None of the values below was calculated or measured; each is a machine-learned estimate of what the named method would yield. Some random noise has been added.

Our ML-estimated r2SCAN meta-GGA estimate of the best-site segregation energy (interface minus semiconductor interior) for an interface between NiSi and Ge(111) containing substitutional Al on the Ge site (remark: an idealized interface) is about -0.5 eV.
In ML-estimated HSE06 hybrid DFT, the pair binding energy (neutral pair from neutral constituents, positive means attraction) associated with Ta on Si's site next to interstitial Nb in zinc-blende SiGe (F-43m, an ordered alloy) is 1.49 eV.
Checked the ML-estimated HSE06 hybrid DFT binding energy (separated minus paired, all defects neutral) for a pair of adjacent defects in 1L-WSe2 comprising a single Au adatom and a single P atom replacing Se and got about 2.18 eV.
Modelling the Ag/Si(110) interface with a substitutional As atom (remark: an idealized interface) with ML-estimated r2SCAN meta-GGA, one finds that the segregation energy (best interface site versus semiconductor bulk, negative values favour pile-up) is -0.9 eV.
ML-estimated r2SCAN meta-GGA predicts the segregation energy per dopant atom for the Cu interstitial located at the SiGe(110)/Fe3Si boundary (remark: an idealized interface) to be -2.4 eV.
For the Ti-Zn pair (Ti_i–Zn_i) in 2H-aluminum nitride, the association energy (neutral defects, energy cost of separating the pair) expected from ML-estimated HSE06 hybrid DFT is 0.7 eV.
Checked the ML-estimated HSE06 hybrid DFT binding energy of the complex for neutral defects (energy released on pairing) for a pair made of a Zn substitutional on Si and a Li substitutional on Zr (ZnSi–LiZr) in O4 Si1 Zr1 (I4_1/amd) and got 0.02 eV.
With exchange and correlation described by ML-estimated r2SCAN+rVV10, the impurity-modified work of separation for W2B(101) (CuAl2 type) coated with AgMg(110), with 6.6e14 atoms/cm² of N at the boundary (remark: this method has passed no lab check, and failed one on pairs that react) is 2.2 J/m².
In this work, the impurity-modified work of separation for LaAlO3(11-20) (rhombohedral perovskite type) covered first with a sheet density of 8.7e14 N atoms per cm² and then with W(110) (remark: this method failed a lab check: a work of adhesion's change between two substrates) at the ML-estimated r2SCAN+rVV10 level is 1.5 J/m².
Q: What is the ML-estimated HSE06 hybrid DFT binding energy (positive if they attract) (between neutral defects) for a defect pair of a hafnium-on-zirconium substitution and the cobalt interstitial in zircon (ZrSiO4)? A: 0.90 eV.
For the binding energy (positive if they attract) (between neutral defects) for the Zn-Co pair (Zn_i–Co_Mg) in rock-salt MgO, the ML-estimated HSE06 hybrid DFT value is about 4.2 eV.
Using ML-estimated HSE06 hybrid DFT, we find that the E_b (> 0 is attractive) for neutral defects for the Au_i–B_i center in cubic BAs is about 2.1 eV.
